Machine-learning estimates for known or invented materials.

crystal; symmetry; case; functional; remark; result
NdHg (100) (Pm-3m)/MoTe2 (0001) (P63/mmc); -; -; ML-r2SCAN+rVV10 with HSE06 band edges; "this method failed a lab check; 4f levels left out"; electron barrier 0.33 eV
monolayer WSSe (S side down)/Ta (100); -; -; ML-r2SCAN+rVV10 with HSE06 band edges; this method failed a lab check; electron barrier 0.71 eV
ZrSe3; P21/m, monoclinic; -; ML-r2SCAN and r2SCAN+rVV10; -; electronic permittivity 9.5
R-3m CaCN2(11-20) on I41/amd YSi2(001); -; -; ML-r2SCAN+rVV10; this method failed a lab check; work of separation 0.76 J/m²
Sr3GaN3 (10-11) (P63/m) with a W (110) (Im-3m) overlayer; -; -; ML-r2SCAN+rVV10; this method failed a lab check; work of separation 2.24 J/m²
PdAu3Al2; C2/m; (010) surface; an ML model of the study of adsorption in HSE06+D4 (starting from r2SCAN's structures); -; adsorption energy of O by HSE06+D4 -0.35 eV
VSn15Ge4; P4/mmm, tetragonal; -; ML-DFT (r2SCAN); -; plasma frequency 3.46 eV
Y2Zr3Rh4; P21/c; Y and Rh on each other's sites, charge: 0; ML-DFT (r2SCAN); -; energy to exchange two nearby atoms 2.62 eV
Na2O2; C2/m; -; ML-DFT (r2SCAN); -; static permittivity 5.64
BeSiAsP; P-1; (111) surface; ML-r2SCAN+rVV10; -; ionization energy 5.38 eV
monolayer MoTe2/a-B0.9Si0.1O1.13N0.28 interface; -; -; ML-r2SCAN with hybrid band edges; "a learned potential made the glass; this method failed a lab check"; electron barrier 2.71 eV
junction between Ba0.5Sr0.5HfO3 and PbHfO3 grown on PbZrO3(001); -; -; an ML model of a dielectric-dependent hybrid+SOC; this method failed a lab check; hole barrier from the first layer into the second -1.16 eV
K2Te (111) (Fm-3m) with a BiOCl (001) (P4/nmm) overlayer; -; -; ML-r2SCAN+rVV10; this method failed a lab check; work of separation 0.18 J/m²
HfW2/Si (111); -; -; ML-r2SCAN with HSE06 band edges; this method failed a lab check; electron barrier 0.34 eV
MgFe2(SeO4)4(001) surface; P-1, triclinic; -; an ML model of the study of adsorption in HSE06 (starting from r2SCAN's structures); -; adsorption energy of H by HSE06 -1.12 eV
NbNi3/AlGaN2 (000-1); -; -; ML-DFT (r2SCAN); -; interface energy 2.04 J/m²